Surrogate-model predictions

Crystal & Symmetry & System & Theory & Migration barrier [eV] \\
\hline
zincblende zinc telluride & - & migration of the Sr$_{\mathrm{Zn}}$–V$_{\mathrm{Zn}}$ pair, q=-2 & ML-estimated r2SCAN meta-GGA & 1.67 \\
AlAs & F-43m & Zr migration by the interstitial mechanism, zinc-blende, charge +2 & ML-predicted HSE06 hybrid DFT & 1.95 \\
GeO2 & P42/mnm & As migration by the interstitial mechanism, rutile, charge -1 & surrogate HSE06 hybrid DFT & 0.96 \\
CdTe & F-43m & Bi migration by the interstitial mechanism, zinc-blende, charge +1 & estimated r2SCAN meta-GGA & 0.9 \\
zincblende zinc(II) selenide & - & interstitial Hf diffusion, q=+3 & ML-r2SCAN meta-GGA & 1.44 \\
zincblende gallium(III) arsenide & - & interstitial Si diffusion, q=+1 & ML-r2SCAN meta-GGA & 0.86 \\
orthorhombic yttrium trifluoride & - & interstitial Ge diffusion, q=+4 & ML-predicted r2SCAN meta-GGA & 1.92 \\
BAs & F-43m & Cr migration by the interstitial mechanism, zinc-blende, charge +2 & ML-predicted r2SCAN meta-GGA & 2 \\
fluorite-type calcium difluoride & - & interstitial Cr diffusion, q=+1 & ML-estimated r2SCAN meta-GGA & 1.82 \\
Sc2O3 & Ia-3 & Pt migration by the interstitial mechanism, bixbyite, charge +4 & estimated HSE06 hybrid DFT & 2.23 \\
rocksalt magnesia & - & migration of the K$_{\mathrm{Mg}}$–V$_{\mathrm{Mg}}$ pair, q=-3 & ML-estimated r2SCAN meta-GGA & 2.45 \\
bcc niobium metal & - & migration of the H$_{\mathrm{Nb}}$–V$_{\mathrm{Nb}}$ pair & surrogate r2SCAN meta-GGA & 0.76 \\
HfO2 & Pca21 & N migration by the interstitial mechanism, polar orthorhombic, charge -3 & ML-r2SCAN meta-GGA & 1.29 \\
rhombohedral lithium metatantalate & - & interstitial As diffusion, q=-1 & ML-r2SCAN meta-GGA & 0.67 \\
anatase titania & - & interstitial As diffusion, q=+1 & ML-r2SCAN meta-GGA & 1.09 \\
BN & P63/mmc & Se migration by the interstitial mechanism, hexagonal, charge 0 & ML-HSE06 hybrid DFT & 0.14 \\
wurtzite zinc(II) oxide & - & interstitial Ag diffusion, q=+2 & estimated r2SCAN meta-GGA & 0.54 \\
rhombohedral lanthanum aluminum oxide & - & interstitial Pd diffusion, q=0 & surrogate HSE06 hybrid DFT & 1.2 \\
wurtzite beryllia & - & interstitial In diffusion, q=+1 & ML-HSE06 hybrid DFT & 0.93 \\
β-gallia & - & interstitial Ba diffusion, q=+2 & estimated r2SCAN meta-GGA & 1.02 \\
carborundum & No. 216 & diffusion of C-site Mn via C vacancies, 3C, q = +1 & ML-estimated HSE06 hybrid DFT & 5.69 \\
zircon-type ZrSiO$_{4}$ & - & interstitial Sb diffusion, q=+1 & ML-predicted r2SCAN meta-GGA & 0.58 \\